Crystal; Space group; Case; Method; Remark; Result
ordered Ba0.5Sr0.5Cl2; P2/c, No. 13; -; ML-r2SCAN and r2SCAN+rVV10; -; static permittivity 7.0
β-Al1.5In0.25Ga0.25O3/β-In0.25Al0.75GaO3 interface, pseudomorphic on β-Al1.25In0.5Ga0.25O3(010); -; -; an ML model of a dielectric-dependent hybrid+SOC; this method failed a lab check; hole barrier from the first layer into the second -0.22 eV
Cl8RhSb2; C2/m, No. 12; -; ML-r2SCAN meta-GGA; -; energy of formation -0.95 eV/atom
Sr2TlIO6; R3, No. 146; -; ML-r2SCAN meta-GGA; -; hole mass 2.01 m_e
RuMo2Ti2; I4/mmm, No. 139; -; ML-HSE06 hybrid DFT; -; estimated band gap 0.00 eV
TiTe/SiGe(110) interface; -; -; ML-r2SCAN with HSE06 band edges; this method failed a lab check; electron barrier 0.61 eV
amorphous Ge19As2S53Te26; -; -; ML-r2SCAN+rVV10; a learned potential made the glass; Young's modulus 15.5 GPa
MnNaP2O7; P21, No. 4; -; ML-HSE06 hybrid DFT; -; estimated band gap 3.10 eV
amorphous Nb54Cu46 oxide; -; -; ML-r2SCAN+rVV10; a learned potential made the glass; Young's modulus 73 GPa
IrY4Ti (10-1) surface; C2, No. 5; -; ML-RPBE; -; adsorption energy of O by RPBE -3.40 eV
ReNb3Ag6 (001) surface; P21/m, No. 11; -; ML-r2SCAN meta-GGA; -; surface energy 0.93 J/m2
a-HfO2/BaSb interface; -; -; ML-r2SCAN meta-GGA; "a learned potential made the glass; this method failed a lab check"; effective work function 3.43 eV
tetragonal ZrSiSe(001) on an orthorhombic LaYO3(001) substrate; -; -; ML-r2SCAN+rVV10 with HSE06 band edges; this method failed a lab check; electron barrier 4.38 eV
AgPTe; Pnma; neutral Ag vacancy, Ag-rich; ML-r2SCAN meta-GGA; -; defect formation energy 0.13 eV
ZrF4 (010) surface; P21/c, No. 14; from the bulk band edges; ML-r2SCAN+U+rVV10; -; ionization energy 11.12 eV
Re; Im-3m; dilute In solute; ML-r2SCAN meta-GGA; -; heat of solution from its element 1.24 eV